ML estimates for materials that may not exist (not first-principles results)

ML-r2SCAN and HSE06 run on La₂W₃O₁₂ (lanthanum(III) tungstate) in C222, orthorhombic finished: ionic dielectric constant = 5.4
ML-r2SCAN run on Sr2ScNi2Ga2 in Immm finished: ρ = 4.90 g cm⁻³
ML-r2SCAN+rVV10 run on K3Rb2NaCl2O2 in C2/c finished: m*h,∥c = 5.9 mₑ
ML-r2SCAN+rVV10 run on Pu12Te3As2P2Se2S3 in P4mm finished: C33 = 112 GPa
ML-HSE06 + SOC run on Si₀.₆₂₅Ge₀.₃₇₅/Si₀.₁₅₆₂₅Ge₀.₈₄₃₇₅, (001) orientation, at the in-plane lattice constant of Ge finished: estimated band gap Eg of Si₀.₁₅₆₂₅Ge₀.₈₄₃₇₅ = 0.82 eV
ML-r2SCAN run on Ni₉CuSi₂ in P4/mmm, tetragonal finished: bulk modulus (K) = 226 GPa
ML-r2SCAN run on OsBTe in P21/c, at 300 K finished: heat-capacity-weighted mean anharmonic linewidth relative to frequency (%) = 0.30
ML-r2SCAN + SOC run on FrCu₃SeO in P-1, triclinic finished: spin-splitting coefficient αCB = 0.0000 eV Å
ML-r2SCAN run on double perovskite Ba₂MgTeO₆, 300 K finished: lattice thermal conductivity = 7.4 W/m·K
ML-r2SCAN run on Lu₃Ga₆SbO₁₅ in C222₁, orthorhombic finished: refraction index = 2.01
ML-r2SCAN+rVV10 run on fluorite-type DyH₂(111)/palmierite-type Sr₃V₂O₈(0001) junction finished: interface dipole potential = 2.29 eV
ML-r2SCAN run on HfTcB₂ in P2/c, monoclinic finished: absorption cross section per unit volume of a small sphere in water from 400 to 700 nm = 11.9 μm²/μm³
ML-r2SCAN + SOC run on Y₃O₄Br in Pnna, orthorhombic finished: r2SCAN band gap with spin-orbit coupling = 4.88 eV
ML-r2SCAN run on HfTiIr2 in I4/mcm finished: C66 = 106.0 GPa
ML-r2SCAN shifted to the HSE06 gap run on Hf2Ta3V9Pb4O42 in Cm finished: refractive index nc at 589 nm = 2.11
ML-HSE06 run on YCrTe₂O₈ in P2/c, monoclinic finished: estimated direct gap Eg^dir = 3.33 eV